Surrogate-model predictions

Within estimated HSE06, the nearest-neighbour pair of a single Mg atom replacing Si and an extra Cl atom between lattice sites in 4H-SiC [P63mc] is found to have a neutral binding energy of 4.06 eV. Within ML-HSE06, tellurium at an oxygen site paired with tungsten on the aluminum site in α-Al2O3 is found to have a reaction energy gain for Te_O(0) + W_Al(+1) → Te_O–W_Al(+1) of 0.81 eV.